Rough figures, taken from calculations and perturbed at random

theta-Al2O3 in C2/m, F_O-V_Al pair by approximate HSE06 → 0/-1 charge-state transition energy above the VBM 1.25 eV